Formula; Space group; Case; Functional; Remark; Result
amorphous As–S (48 at.% As and 52 at.% S); -; -; ML-DFT-r2SCAN; a learned potential made the glass; dielectric constant κ (static) 9.5
Sr2Cd2P3; C2/m; -; ML-DFT-r2SCAN; -; estimated bandgap 0.66 eV
GeBi4Se4; P-3m1; -; ML-DFT-r2SCAN; -; heat of formation -0.26 eV atom⁻¹
delafossite cuprous chromite (01-12) with a rhombohedral AgScO2 (0001) overlayer; -; -; ML-r2SCAN+rVV10; this method failed a lab check; work of interfacial separation 1.08 J/m^2
amorphous HfSiBOx (Hf:Si:B = 60:33:7); -; -; ML-r2SCAN+rVV10; a learned potential made the glass; density (d) 6.47 g cm⁻³
amorphous In43Ge36Ga21 oxide; -; -; ML-r2SCAN+rVV10; a learned potential made the glass; Young's modulus 96 GPa
amorphous Al42Ti41Hf17 oxide; -; -; ML-DFT-r2SCAN; a learned potential made the glass; dielectric constant κ (static) 17.5
tetragonal Ga2AsP (100) [zincblende (110)] with a hexagonal boron nitride (0001) overlayer, lattice match 2; -; -; ML-r2SCAN+rVV10; this method failed a lab check; work of interfacial separation 0.27 J/m^2
MgSe/In0.125Al0.875P0.1875Sb0.8125 on GaSb(001); -; -; ML-HSE06 + spin-orbit coupling; this method failed a lab check; valence-band offset (MgSe minus In0.125Al0.875P0.1875Sb0.8125) -2.01 eV
Zr3Si4; Cmcm; (010) surface; ML-DFT-r2SCAN; -; vacuum work function 4.02 eV
amorphous Ga–Sb–S (4 at.% Ga, 20 at.% Sb and 76 at.% S); -; -; ML-DFT-HSE06; a learned potential made the glass; estimated E_gap (excl. tail states) 1.96 eV
Ba2InGaO5; Imma; (011) surface, from the bulk band edges; ML-DFT-r2SCAN; -; ionization potential (IP) 3.72 eV
Ni3Ru on amorphous ZrO2; -; -; ML-DFT-r2SCAN; a learned potential made the glass; unrelaxed W_sep 1.98 J/m^2
MoCoC2; P4/nmm; -; ML-r2SCAN, quasi-harmonic to first order; -; direction-averaged linear expansion coefficient αL(300 K) computed with the r2SCAN functional 6.8 ×10⁻⁶ K⁻¹
tetragonal zirconia (101) with an orthorhombic La3TaO7 (110) overlayer; -; -; ML-r2SCAN+rVV10; this method failed a lab check; work of interfacial separation 1.56 J/m^2
ScZrAg2; P4mm; -; ML-DFT-r2SCAN; -; unscreened plasma frequency 3.70 eV
Ga8Hf3S18; C2; -; ML-r2SCAN+rVV10; -; shear modulus 22.7 GPa
iridium (100)/ML WSSe (Se side down) junction; -; -; ML-r2SCAN+rVV10 with HSE06 band edges; this method failed a lab check; ΦBn 1.12 eV
CuAl3O6; Pc; neutral O vacancy defect (Vac_O), in the oxygen-rich limit; ML-DFT-r2SCAN; -; energy of formation 1.92 eV
SrZnSi2Al; I-4m2; -; ML-DFT-r2SCAN; -; heat of formation -0.29 eV atom⁻¹
cubic magnesium germanide (110)/tetragonal copper gallium sulfide (101); -; -; ML-r2SCAN+rVV10 with HSE06 band edges; -; valence-band offset (Mg2Ge minus CuGaS2) 1.14 eV
lutetium orthoniobate; P2/c; (11-1) surface, from the bulk band edges; ML-DFT-r2SCAN; -; ionization potential (IP) 7.53 eV
R-3c Ba3W2O9(01-12) on Fd-3m Si(111); -; -; ML-r2SCAN+rVV10 with HSE06 band edges; -; valence-band offset (Ba3W2O9 minus Si) -3.74 eV
RaCdHf2O6; Pmn21; -; ML-DD-r2SCANH with spin-orbit coupling; -; estimated bandgap 5.18 eV